Wherever a method is named below, the value is a machine-learned estimate of what it would give, not a calculation or measurement. Some random noise has been added.

If you need the incremental binding energy (separate cluster and interstitial minus the combined complex, all neutral) for Ti at an interstitial site bound to a vacancy with four Ga on neighbouring lattice sites in diamond cubic Si (Fd-3m), ML-estimated HSE06 gives 1.5 eV.
This section concerns H_i-Sb_Ge in Ge, whose binding energy (positive if they attract) (between neutral defects) in ML-estimated HSE06 is 0.3 eV.
Method: ML-estimated HSE06; property: interstitial-to-cluster binding energy; structure: Si containing an interstitial Cl atom attached to a vacancy decorated with three C on adjacent substitutional sites (remark: all defects neutral); value: 4.7 eV.
If ML-estimated HSE06 is used for a monovacancy with one N substituted in its first shell in diamond-cubic germanium (Fd-3m, #227) after capturing a single N interstitial (remark: all defects neutral), the resulting incremental interstitial binding energy is 3.3 eV.
